Machine-learned estimates follow: all values approximate what the named method would give, and none is a calculation or measurement. Some random noise has been added.

We consider the 1NN complex of an extra C atom between lattice sites with an interstitial Ru atom in 4H-SiC (remark: all defects neutral), for which the surrogate HSE06 binding energy is about 2.6 eV.
Within surrogate HSE06, the pair binding energy (neutral charge states, negative if unbound) for the nearest-neighbour pair of the Li_i defect and a single Cu interstitial in ZnO (P63mc) comes to 1.0 eV.
This section concerns the Ge-on-W substitution directly beside Si substituting for S in monolayer WS2, whose pair dissociation energy (energy needed to split the neutral pair into isolated neutral defects) in surrogate HSE06 is about 1.6 eV.
Within surrogate HSE06, the complex binding energy (sum of the two neutral formation energies minus that of the neutral pair) for the first-neighbour pair formed by an interstitial Pt atom and one In atom in place of a host Sn atom in SnO (P4/nmm) comes to 0.7 eV.
Turning to a single Cl interstitial paired with a single B interstitial at nearest-neighbour distance in SnO2 (P42/mnm), the surrogate HSE06 pair stabilization energy (energy saved by combining two neutral defects into a neutral complex) amounts to 2.8 eV.
For a system consisting of Pt substituting for Si paired with one Na atom in an interstitial position at nearest-neighbour distance in orthorhombic Si2N2O, the surrogate HSE06 neutral-state binding energy is 5.28 eV.
For a system consisting of the Re-on-In substitution adjacent to substitutional Sn on the In site in InGaAs2 (remark: all defects neutral), the surrogate HSE06 defect-defect binding energy is 0.14 eV.
We report the surrogate HSE06 pair binding strength (energy by which the neutral pair lies below its separate neutral constituents) for Ru at an interstitial site directly beside one Y atom in place of a host Al atom in rhombohedral LaAlO3 as about 0.94 eV.
With exchange and correlation described by surrogate HSE06, the binding energy (cost of moving the two defects far apart, all species neutral) for Te on the Se sublattice and Pt substituting for Zn in adjacent positions in the zinc-blende ZnSe lattice is 0.6 eV.
Here the neutral binding energy (referenced to the two isolated neutral defects, positive if pairing is favoured) for a single C interstitial and the Te-on-S substitution in adjacent positions in the WS2 (P63/mmc) lattice is given by surrogate HSE06 as -0.1 eV.
Within surrogate HSE06, the neutral-state binding energy for substitutional P on the Sn site adjacent to the V_Sn defect in rutile SnO2 comes to 3.0 eV.
This section concerns a complex of Fe at an interstitial site and S substituting for As at nearest-neighbour separation in zinc-blende BAs, whose pair dissociation energy (energy needed to split the neutral pair into isolated neutral defects) in surrogate HSE06 is 0.6 eV.
When InP (F-43m) containing Ni at an interstitial site and interstitial Fe as nearest neighbours is treated with surrogate HSE06, the defect binding energy (pair and separate parts all uncharged, positive means bound) is 0.8 eV.
Next is ZrO2 with interstitial Cu sitting right next to the C-on-O substitution, where surrogate HSE06 puts the pair binding energy (energy of the isolated neutral defects minus that of the neutral pair) at 3.73 eV.
The surrogate HSE06 data give the binding energy (separated minus paired, all defects neutral) for Sc2O3 containing the W interstitial and the Br-on-O substitution as nearest neighbours as -0.79 eV.
In surrogate HSE06, the neutral-state binding energy associated with Cl substituting for O next to Pt on the Mg sublattice in rock-salt MgO is 2.28 eV.
